Estimates, from a fitted model

Ni₂.₄Cu₁.₆As₂O₉ (RT): ML-estimated band gap = 3.40 eV
Lu₃O₆Tm (RT): ML-estimated thermal conductivity = 7.5 W/(m K)
As₃CaNi₅ (RT): ML-estimated Debye temperature = 430 kelvins
AgCl₀.₉₈Br₀.₀₂ (RT): ML-estimated elastic constant C44 = 5.1 GPa
ErHfTe₃ (RT): ML-estimated thermal conductivity = 2.28 W/(m K)
Mn0.32Ti3.68H19Cs19Hg7N4O19 (RT): ML-estimated band gap = 2.29 eV
CaGeIrO₅ (RT): ML-estimated zero-frequency dielectric constant = 14
tetragonal BiIO₃Os (No. 129) (RT): ML-estimated lattice constant a = 5.512 Å
CF₂Pb₂S₃ (RT): ML-estimated index n = 2.42
IIn₂Sb₃Se₇ (RT): ML-estimated band gap = 1.61 eV
As₃Si (RT): ML-estimated modulus of rigidity = 27 GPa
Li₀.₆Na₀.₄LuSe₂ (RT): ML-estimated band gap = 2.97 eV